Machine-learning estimates, not calculations

β-gallium oxide in C2/m, no. 12, P<sub>O</sub>–Y<sub>Ga</sub> center
functional: ML-DFT-HSE06
remark: shallow levels aren't counted
E<sub>CBM</sub> - E(3+/+): 2.26 eV

zinc-blende ZnS in F-43m, C on S's site next to interstitial Na
functional: ML-estimated DFT-HSE06
remark: shallow levels aren't counted
E<sub>CBM</sub> - E(0/-): 2.16 eV

2H-WSe2 in P63/mmc, F on Se's site next to Ti on W's site
functional: surrogate DFT-HSE06
remark: shallow levels aren't counted
E<sub>CBM</sub> - E(0/-): 1.19 eV

zinc telluride, Cu<sub>Zn</sub>–Hf<sub>Zn</sub> center
functional: surrogate DFT-HSE06
remark: shallow levels aren't counted
E<sub>CBM</sub> - E(+/-): 0.51 eV

baddeleyite (zirconia), B<sub>Zr</sub>–Ca<sub>Zr</sub> center
functional: ML-predicted DFT-HSE06
remark: shallow levels aren't counted
donor ionization energy (+/0): 4.43 eV

gallium antimonide, B<sub>Ga</sub>–Re<sub>Ga</sub> center
functional: estimated DFT-HSE06
remark: shallow levels aren't counted
E<sub>CBM</sub> - E(2+/+): 0.7 eV

HZO in Pc, no. 7, Al<sub>Zr</sub>–Sb<sub>Zr</sub> center, an ordered alloy
functional: estimated DFT-HSE06
remark: shallow levels aren't counted
E<sub>CBM</sub> - E(2-/3-): 0.14 eV

gallium nitride, Li interstitial next to the vanadium interstitial
functional: ML-estimated DFT-HSE06
remark: shallow levels aren't counted
E<sub>CBM</sub> - E(2+/+): 0.79 eV